trigonal holmium indium gallium sulfide (HoIn₉Ga₂S₁₂) (space group P3₁21, trigonal), (011̄1)-oriented surface; ML-DFT-r2SCAN; surface energy: 0.41 J/m2
Ru2SO6 (space group P1), (001) surface; ML-DFT-r2SCAN; surface energy: 0.69 J/m2
tetragonal Nb1 O32 P7 Sc8 (211) surface (space group I4̄2m, tetragonal); ML-DFT-r2SCAN; surface energy: 0.98 J/m2
tetragonal praseodymium palladium arsenide (Pr₂Pd₄As₃) (space group I4̄m2, tetragonal), (112)-oriented surface; ML-DFT-r2SCAN; surface energy: 1.01 J/m2
monoclinic As2 Co2 N1 Sr2 (113̄) surface (space group C2/m, monoclinic); ML-DFT-PBEsol; surface energy: 0.84 J/m2
rhombohedral Y-Zr-Fe compound Y₂ZrFe₉ (011̄2) surface (space group R3̄m, rhombohedral); ML-DFT-r2SCAN; surface energy: 1.90 J/m2
La2AcSeO6Cl3 (space group P21/m), (20-1) surface; ML-r²SCAN+rVV10; surface energy: 0.64 J/m2
orthorhombic zirconium diarsenide (102) surface (space group Pnma, orthorhombic); ML-DFT-r2SCAN; surface energy: 1.06 J/m2
DySrAl2Si2 (space group P63/mmc), (0001) surface; ML-DFT-r2SCAN; surface energy: 1.09 J/m2
orthorhombic vanadium palladium copper phosphide (VPdCuP₂) (space group Pmm2, orthorhombic), (012)-oriented surface; ML-r²SCAN+rVV10; surface energy: 1.39 J/m2
monoclinic sodium mercury fluoride (NaHg₂F₅) (space group P2₁/c, monoclinic), (101)-oriented surface; ML-DFT-r2SCAN; surface energy: 0.35 J/m2
orthorhombic silver palladium aluminum oxide (AgPdAlO₄) (space group Imma, orthorhombic), (110)-oriented surface; ML-DFT-r2SCAN; surface energy: 1.22 J/m2
orthorhombic magnesium mercury oxide (Mg₃HgO₄) (space group Pmmn, orthorhombic), (100)-oriented surface; ML-DFT-r2SCAN; surface energy: 0.74 J/m2
monoclinic B2 Mo1 O6 (201̄) surface (space group C2, monoclinic); ML-r²SCAN+U+rVV10; surface energy: 0.50 J/m2
triclinic Ag7 Cd4 Na1 S16 Si4 (11̄0) surface (space group P1, triclinic); ML-DFT-r2SCAN; surface energy: 0.33 J/m2
rhombohedral copper zirconium aluminum oxide (CuZrAl₂O₆) (space group R3, rhombohedral), (112̄3)-oriented surface; ML-r²SCAN+U; surface energy: 1.42 J/m2
K5Na3Mo4O16 (space group P1), (001) surface; ML-DFT-r2SCAN; surface energy: 0.29 J/m2
orthorhombic Sc-Co-Ga compound ScCo₅Ga₇ (100) surface (space group Imm2, orthorhombic); ML-DFT-r2SCAN; surface energy: 1.49 J/m2
hexagonal Mo-Pd compound MoPd₃ (112̄0) surface (space group P6₃/mmc, hexagonal); ML-DFT-r2SCAN; surface energy: 1.95 J/m2
In3La (space group R-3m), (0001) surface; ML-r²SCAN+rVV10; surface energy: 0.88 J/m2
La3InSe6 (space group P21212), (102) surface; ML-r²SCAN+rVV10; surface energy: 0.73 J/m2
Ra3AgIO7 (space group Cmcm), (021) surface; ML-DFT-r2SCAN; surface energy: 0.60 J/m2
trigonal lanthanum cobalt silicide (La₄Co₉Si₂) (space group P3̄m1, trigonal), (0001)-oriented surface; ML-r²SCAN+rVV10; surface energy: 1.18 J/m2
orthorhombic hafnium manganese phosphide (HfMnP) (space group Pnma, orthorhombic), (101)-oriented surface; ML-DFT-r2SCAN; surface energy: 2.13 J/m2
monoclinic sodium magnesium rhodium oxide (Na₂MgRh₂O₆) (space group C2/m, monoclinic), (103)-oriented surface; ML-DFT-r2SCAN; surface energy: 1.03 J/m2
cubic W-Fe-Tc compound W₂FeTc (110) surface (space group Fm3̄m, cubic); ML-DFT-PBEsol; surface energy: 3.06 J/m2
monoclinic zinc tin bromide (ZnSn₂Br₆) (space group Cm, monoclinic), (111)-oriented surface; ML-r²SCAN+D4; surface energy: 0.15 J/m2
orthorhombic strontium niobium nitride (Sr₂NbN₃) (space group Fddd, orthorhombic), (102)-oriented surface; ML-r²SCAN+rVV10; surface energy: 1.20 J/m2
orthorhombic zirconium rhodium silicide (ZrRhSi₃) (space group Cmmm, orthorhombic), (131)-oriented surface; ML-DFT-PBEsol; surface energy: 1.68 J/m2
cubic protactinium antimonide (PaSb) (space group Fm3̄m, cubic), (211)-oriented surface; ML-DFT-PBEsol; surface energy: 1.29 J/m2
orthorhombic Be2 Se1 Te1 (101) surface (space group Pmc2₁, orthorhombic); ML-DFT-r2SCAN; surface energy: 0.42 J/m2
Sr3Pd4Sb4 (space group Pmmm), (102) surface; ML-DFT-r2SCAN; surface energy: 0.71 J/m2